Values estimated by a neural network.

Q: What does ML-r2SCAN+rVV10 give for Ru(0001)/MgF$_{2}$(101) (remark: this method failed a lab check)?
A: The interfacial work of separation is 0.68 J m⁻².

Task: estimate the ML-r2SCAN+rVV10 result for Sb(0001) on V2O5(001) (shcherbinaite structure) (remark: this method failed a lab check).
Answer: interfacial work of separation 0.41 J m⁻²

Task: estimate the ML-r2SCAN+rVV10 result for Ni(111)/LaB$_{6}$(111) (remark: this method failed a lab check).
Answer: interfacial work of separation 2.85 J m⁻²

Task: estimate the ML-r2SCAN+rVV10 result for CuZn(110)/LaAlO$_{3}$(10$\bar{1}$4) (remark: this method failed a lab check).
Answer: interfacial work of separation 0.96 J m⁻²

Task: estimate the ML-r2SCAN+rVV10 result for Pb(111)/N-terminated tungsten carbide-type TaN(10$\bar{1}$2) (remark: this method failed a lab check).
Answer: interfacial work of separation 0.90 J m⁻²

Task: estimate the ML-r2SCAN+rVV10 result for Pt3Sn(111) on TiO2(001) (anatase structure) (remark: this method failed a lab check).
Answer: interfacial work of separation 0.98 J m⁻²

Q: What does ML-r2SCAN+rVV10 give for Sr(111) on PbWO4(101) (scheelite structure) (remark: this method failed a lab check)?
A: The interfacial work of separation is 1.38 J m⁻².

Task: estimate the ML-r2SCAN+rVV10 result for Mg(0001)/α-cristobalite-type SiO$_{2}$(111) (remark: this method failed a lab check).
Answer: interfacial work of separation 0.67 J m⁻²

Q: What does ML-r2SCAN+rVV10 give for Ti(0001)/anatase-type TiO$_{2}$(101) (remark: this method failed a lab check)?
A: The interfacial work of separation is 2.99 J m⁻².

Q: What does ML-r2SCAN+rVV10 give for Na(110)/Ta$_{2}$O$_{5}$(110) (remark: this method failed a lab check)?
A: The interfacial work of separation is 1.17 J m⁻².

Task: estimate the ML-r2SCAN+rVV10 result for Cr(110)/V$_{2}$O$_{5}$(001) (remark: this method failed a lab check).
Answer: interfacial work of separation 2.62 J m⁻²

Q: What does ML-r2SCAN+rVV10 give for Ce(001) on YF3(010) (β-YF3 structure) (remark: this method failed a lab check)?
A: The interfacial work of separation is 0.65 J m⁻².